Machine-learning estimates.

We ran ML-DD-RSH-CAM on As(Ag) in Ag3 As4 Ca3 Sb1 (P21/m) (remark: further charges may be stable) and found that its (0/1−) defect level above the top of the valence band is 0.37 eV.
We ran ML-PBE0 on Nb(La) in lanthana (P-3m1) (remark: further charges may be stable) and found that its (0/1−) defect level above the top of the valence band is 4.93 eV.
We ran ML-r2SCAN with HSE06 band edges on C(O) in Ca2 Cd1 O4 (I41/a) (remark: further charges may be stable) and found that its (0/1−) defect level above the top of the valence band is 2.84 eV.
We ran ML-r2SCAN+rVV10 with HSE06 band edges on Sr(As) in As1 Na1 Sr1 (P-62m) (remark: further charges may be stable) and found that its (0/1−) defect level above the top of the valence band is 1.39 eV.